Approximate values: calculated results with some random noise added.

Using approximate HSE06, we find that the transition level ε(1-/2-) measured down from the CBM for Li on Ga's site next to Sc on Ga's site in wurtzite GaN (P63mc) is 2.42 eV.
Within approximate r2SCAN, the E(Si site, 3rd atomic layer of Si) − E(main interface site) for an interfacial C_Ge or C_Si defect in the Ge/Si(001) heterostructure (at a coverage of 1.69 × 10¹⁴ atoms cm⁻²) comes to about -0.02 eV.
Approximate r²SCAN (Ansatz, relaxing) | a Σ5(310) W GB with O_i at site 1 | E_seg per defect | -3.4 eV
Within the approximate r²SCAN+rVV10 with HSE06 band edges approximation, the barrier height for holes going from the bottom layer to the top layer for BN on In2Se3-tet (remark: this method failed a lab check: barrier for holes) takes the value about 0.97 eV.
As for C for Si in plane 1 (site 2, with 3 Hf and 3 Si as neighbours) at a contact of amorphous Hf0.50Si0.50 on Si, sample 3, the energy of segregation from the bulk with approximate HSE06 + spin-orbit coupling comes out at about -0.86 eV.
Going by approximate HSE06, the transition level ε(2+/1+) measured from the VBM for a defect pair of the N vacancy and the Ga vacancy (V(N)–V(Ga)) in wurtzite gallium nitride (remark: a lower state of v_Ga–v_N(+2) may be missing) should be about 0.6 eV.
For the pairing energy (La(Zr)× + Ti(Hf)× ⇌ (La(Zr)–Ti(Hf))×, > 0 is attractive) for La on Zr's site next to Ti on Hf's site in HfZrO4 (Pc, an ordered alloy), the approximate HSE06 value is about 0.39 eV.
For the transition level ε(1+/0) measured from the VBM for a defect pair of Ga on the Al site and Ca on the Al site (Ga(Al)–Ca(Al)) in corundum (aluminum oxide), the approximate PBE0 value is about 0.73 eV.
System: the Si₀.₅Ge₀.₅/Si(110) heterointerface (remark: the alloy is an ordered stand-in); functional: approximate r2SCAN; barrier height for holes going from Si₀.₅Ge₀.₅ to Si: 0.27 eV.
Applied to the In impurity occupying the Si site with 1 Ti, 1 Ge and 3 Si neighbours at the interface between Si₀.₅Ge₀.₅ and amorphous Ti₀.₅₀(Si,Ge)0.50 (plane 1, site 2, wide sample 9), approximate HSE06 + spin-orbit coupling gives the energy of segregation from the bulk as about -1.2 eV.
